Machine-learning estimates (not first-principles results)

formula; symmetry; method; estimated band gap [eV]
monoclinic Sc₂HfZrC₄; P2/m; ML-hybrid DFT (HSE06); 0.00
monoclinic C₁₃H₁₆O₄Se; P2₁; ML-hybrid DFT (HSE06); 4.68